Machine-learning estimates for possibly hypothetical materials

When orthorhombic As1 In1 Y2 [Cmcm] is calculated with ML-r2SCAN+rVV10, the intraband plasma frequency is 2.80 eV.

We ran ML-r2SCAN meta-GGA on LiLa2PtO6 [P21/c] and found that its intraband plasma frequency is 0.85 eV.

When monoclinic Ag3 Si2 Sr1 [C2/m] is calculated with ML-r2SCAN meta-GGA, the intraband plasma frequency is 4.15 eV.

When orthorhombic Pd1 Pt1 Sc1 [Pnma] is calculated with ML-r2SCAN meta-GGA, the intraband plasma frequency is 3.86 eV.